Task: estimate the ML-r2SCAN meta-GGA result for Pd8MgAs2 (Immm, orthorhombic).
Answer: width of the photon-energy range with hyperbolic dispersion 0.000 eV

Task: estimate the ML-r²SCAN+U shifted to the HSE06 gap result for Ni3Sn2V(SiO4)6 (R3, rhombohedral).
Answer: no(589 nm) 2.15

Task: estimate the ML-r2SCAN meta-GGA result for LaRhAu (P-62m, hexagonal).
Answer: width of the photon-energy range with hyperbolic dispersion 0.000 eV

Q: What does ML-r²SCAN with spin–orbit coupling give for FrRbGa2H8 (R-3m, rhombohedral)?
A: The spin-splitting coefficient αVB is 0.0000 eV Å.